Estimates for ideal, clean interfaces

Q: What does ML-estimated r2SCAN+rVV10 give for Pm-3n V3Sb(100) on Pnma SrIn2O4(001) (remark: this method failed a lab check: work of separation)?
A: The work of separation is 1.95 J/m².

Task: estimate the ML-estimated r2SCAN+rVV10 result for a film of FePt (101) (P4/mmm) on Tm (0001) (P6_3/mmc).
Answer: work of separation 4 J/m²

Q: What does ML-estimated r2SCAN+rVV10 give for a film of ZrRh3 (111) (Pm-3m) on TmAu (110) (Pm-3m)?
A: The work of separation is 3.57 J/m².

Task: estimate the ML-estimated r2SCAN+rVV10 result for a film of LuN (100) (Fm-3m) on CaO (100) (Fm-3m).
Answer: work of separation 2.35 J/m²

Task: estimate the ML-estimated r2SCAN+rVV10 result for Pnma NiGe(011) on R-3m MgCN2(01-12) (remark: this method failed a lab check: work of separation).
Answer: work of separation 0.53 J/m²

Task: estimate the ML-estimated r2SCAN+rVV10 result for Fm-3m LaS(100) on I4/mcm Zr2Si(211).
Answer: work of separation 1.59 J/m²

Task: estimate the ML-estimated r2SCAN+rVV10 result for P63/mmc Co(10-10) on R-3m RbDyO2(10-14) (remark: this method failed a lab check: work of separation).
Answer: work of separation 1.09 J/m²

Q: What does ML-estimated r2SCAN+rVV10 give for a film of TaN (11-20) (P-6m2) on RbI (110) (Fm-3m) (remark: this method failed a lab check: work of separation)?
A: The work of separation is 0.74 J/m².

Q: What does ML-estimated r2SCAN+rVV10 give for I4/mcm CoSn2(110) on Fm-3m ZrB12(111)?
A: The work of separation is 2.88 J/m².

Task: estimate the ML-estimated r2SCAN+rVV10 result for a film of Pd (100) (Fm-3m) on YIr2 (111) (Fd-3m).
Answer: work of separation 4.23 J/m²

Task: estimate the ML-estimated r2SCAN+rVV10 result for a film of Mg (0001) (P6_3/mmc) on GaF3 (0001) (R-3c) (remark: this method failed a lab check: work of separation).
Answer: work of separation 2.07 J/m²

Q: What does ML-estimated r2SCAN+rVV10 give for R-3m TlSbTe2(0001) on R-3c NdAlO3(10-14)?
A: The work of separation is 0.27 J/m².

Q: What does ML-estimated r2SCAN+rVV10 give for a film of Ba2Nb5O9 (001) (P4/mmm) on NdSe2 (100) (P2_1/c) (remark: this method failed a lab check: work of separation)?
A: The work of separation is 1.35 J/m².

Q: What does ML-estimated r2SCAN+rVV10 give for P-421c Pd4Se(001) on R-3m CdCN2(01-12) (remark: this method failed a lab check: work of separation)?
A: The work of separation is 1.29 J/m².

Q: What does ML-estimated r2SCAN+rVV10 give for F-43m YNiBi(100) on F-43m ScAuSn(100)?
A: The work of separation is 3.05 J/m².

Q: What does ML-estimated r2SCAN+rVV10 give for anti-rutile-structured Ti2N (101) covered by Cd (0001) (remark: this method has passed no lab check, and failed one on pairs that react)?
A: The work of separation is 2.1 J/m².